compound, symmetry, case, functional, remark, result
(103)-oriented BaO surface, "P4/nmm, tetragonal", from the bulk band edges, ML-HSE06 hybrid DFT, -, ionization energy 3.58 eV
amorphous 50.3MgO–17.8Al2O3–27SiO2–4.9Y2O3 (mol%), -, -, ML-HSE06 hybrid DFT, a learned potential made the glass, predicted gap with tail states 5.19 eV
GaIn2Mg, "P4/mmm, tetragonal", -, ML-r2SCAN meta-GGA, -, plasma frequency 9.22 eV
Nb19Ge5, P-3, -, ML-r2SCAN meta-GGA, -, shear modulus 67 GPa
CsF8NP, "P-1, triclinic", -, ML-HSE06 hybrid DFT, -, predicted band gap 5.67 eV
In0.625Al0.0625Ga0.3125As/GaAsSb (Sb content 50%) heterojunction on Zn0.875Cd0.125Se(001), -, -, ML-HSE06 + SOC, this method failed a lab check, hole barrier from the first layer into the second -0.44 eV
CaF5Sr, "Immm, orthorhombic", -, ML-r2SCAN meta-GGA, -, predicted band gap 0.25 eV
AsCrSe3, "Pnma, orthorhombic", -, ML-r2SCAN and PBEsol+U, -, electronic permittivity 16.4
Sn3Al, Pm-3n, "Al and Sn on each other's sites, charge: 0", ML-r2SCAN meta-GGA, -, energy to exchange two nearby atoms 0.33 eV
Mo2C/InP(110), -, -, ML-r2SCAN meta-GGA, -, interface energy 1.45 J/m²
AlH4Hf, "P4/mmm, tetragonal", -, ML-r2SCAN meta-GGA, -, bulk modulus 118 GPa
H8Mn3O12Tc, "P21212, orthorhombic", -, ML-r2SCAN+rVV10, -, bulk modulus 61 GPa
La3CuGeS7, P63, Ge on La's site, ML-r2SCAN with HSE06 band edges, further charges may be stable, transition level above valence band (0/-1) 0.58 eV
CrFe3Li4O8, "P21/c, monoclinic", -, ML-r2SCAN+U, -, hole mass 4.4 m_e
Tl(0001)–HfSi2(101) interface, -, -, ML-r2SCAN+rVV10, this method failed a lab check, work of separation 1.20 J/m²
PdSe2, "Pbca, orthorhombic", "interchange of one Pd atom and one Se atom, charge: 0", ML-r2SCAN+rVV10, -, energy to exchange two nearby atoms 2.43 eV